About these data: all values are estimated by a machine-learned model of the named method and are neither calculated nor measured. Some random noise has been added.

The value we adopt for the ML-predicted r2SCAN segregation energy (final minus initial energy as the dopant leaves the semiconductor interior for the best interface site) of the Zr interstitial at the Si(110) face beneath a layer of PdCu3 (remark: an idealized interface) is about -2.67 eV.
For an extra Mo atom between lattice sites in the interfacial region of Ti/Ge(001) (remark: an idealized interface), ML-predicted r2SCAN gives the segregation energy as -3.3 eV.
ML-predicted HSE06 | the nearest-neighbour pair of a single Ru atom replacing C and substitutional Zr on the C site in C (remark: all defects neutral) | pairwise binding energy | 0.7 eV
In the ML-predicted HSE06 description of a complex of Li at a site normally held by Ge and the As-on-Ge substitution at nearest-neighbour separation in germanium, the defect binding energy (pair and separate parts all uncharged, positive means bound) is about 1.7 eV.
For reference, the ML-predicted HSE06 neutral-state binding energy for germanium with interstitial Cu sitting right next to one Al atom in place of a host Ge atom is 1.19 eV.
For reference, the ML-predicted HSE06 association energy (energy released on pairing, with all species neutral) for the Mg_Ge substitutional defect and one O atom in place of a host Si atom side by side in SiGe, ordered as zinc blende (the real alloy is random) is about 3.5 eV.
As for the nearest-neighbour pair of one Mo atom in place of a host Si atom and a vacant Si site in hafnon, HfSiO4, the binding energy (neutral pair relative to its separate neutral parts, positive if bound) with ML-predicted HSE06 comes out at 3.9 eV.
Result for Pb(111)/Si-ended RuSi(111) (caesium chloride structure) with 8.8 Mg atoms per square nanometre between film and substrate (remark: this method has passed no lab check, and failed one on pairs that react), ML-predicted r2SCAN+rVV10 level, relaxed interfacial work of separation: 1.41 J/m².
If you need the cumulative binding energy for a single AlNV defect in germanium (remark: all defects neutral), ML-predicted HSE06 gives about 2.29 eV.
ML-predicted r2SCAN | Al on a host lattice site at the interface that SiGe(001) forms with Cr3Ge (remark: an idealized interface) | interfacial dopant segregation energy | -1.0 eV
For a system consisting of the first-neighbour pair formed by the Se-on-S substitution and an extra Ru atom between lattice sites in WS2 (P63/mmc), the ML-predicted HSE06 binding energy (drop in energy from two distant neutral defects to one neutral pair) is 0.03 eV.
System: the nearest-neighbour pair of a single La atom replacing Ge and the Sc-on-Ge substitution in SiGe (F-43m) (remark: all defects neutral); functional: ML-predicted HSE06; defect-pair binding energy: about 1.6 eV.
The ML-predicted HSE06 value of the binding energy (drop in energy from two distant neutral defects to one neutral pair) for Br occupying one Se site with the Na_Mo substitutional defect as its nearest neighbour in monolayer MoSe2 is about 2.3 eV.
With the ML-predicted HSE06 functional, the neutral-pair binding energy for bulk 2H-MoS2 with P on the Mo sublattice sitting right next to a single Mo vacancy works out to 0.9 eV.
